Rough figures, taken from calculations and perturbed at random.

[approximate HSE06] The trap depth E_c − E_t (+/0) for the point defect Y_Ti in anatase titanium dioxide (I41/amd) (remark: the host may rearrange around Y_Ti(+1)) is 2.97 eV.
Property: CBO (MoTeSe relative to HfSe2); system: 1L-MoTeSe/1L-hafnium diselenide; approximate r2SCAN+rVV10 with HSE06 band edges value: 0.7 eV.
The approximate HSE06 data give the migration barrier within the (0 0 1) plane for B migration by the vacancy mechanism in YOF (R-3m, rhombohedral, on Y's site, paired with a vacancy of Y, charge -3) (remark: The lowest form's or the saddle's largest moves, in the smaller cell and then in HSE06, add up to over 0.8 Å, so HSE06's value is less sure) as about 3.36 eV.
The table lists the approximate PBE0 pairing energy for (C_N–O_i)^{3-} formed from C_N^{-} + O_i^{2-} (positive if bound) for the C_N–O_i complex in β-silicon nitride (remark: the host may rearrange around C_N–O_i(-3); the host may rearrange around O_i(-2)) as about -0.45 eV.
The approximate dielectric-dependent hybrid + spin-orbit coupling data give the CBO (KTaO3 relative to SrGeO3) for SrGeO3/KTaO3 on SrTiO3(001) (remark: this method failed a lab check: barrier for electrons) as 1.10 eV.
Approximate r2SCAN+rVV10 with HSE06 band edges CBO (NiTiO3 relative to InAs) for the R-3 nickel titanate (0001)/F-43m indium arsenide (111)A interface: about 1.2 eV.
With exchange and correlation described by approximate r²SCAN, the partitioning energy (bulk Ge minus bulk Si) for P_Ge or P_Si at the Ge/Si(110) interface (1.59 x 10^14 cm^-2) is about 0.31 eV.
The approximate r2SCAN+rVV10 with HSE06 band edges number for the hole Schottky barrier of the I41md niobium arsenide (001)/I4/mmm Rb2CaH4(001) interface (remark: this method failed a lab check: a barrier's change between two metals on one substrate) is about 2.95 eV.
[approximate r²SCAN] The metastable trap level E_t − E_v (+/0) for Si on Hf's site next to interstitial H in HfZrO4 (Pc, an ordered alloy) is 4.23 eV.
Our approximate PBE0 estimate of the metastable trap level E_t − E_v (2-/3-) for Hf vacancy in monoclinic HfO2 (P21/c) is 2.31 eV.
Property: ΔΦ_Bn; system: substitutional Se on Si site 1 of plane 2, with 4 Si nearest neighbors, in sample 2 of an amorphous Co0.50Si0.50 contact to Si; approximate HSE06 + spin-orbit coupling (Ansatz) value: -0.75 eV.
The entry for substitutional Ga on Si site 1 of plane 5, with 4 Si nearest neighbors, in sample 7 of an amorphous Ti0.50Si0.50 contact to Si records the approximate r2SCAN (VASP, relaxed) ΔΦ_Bn as about 0.76 eV.
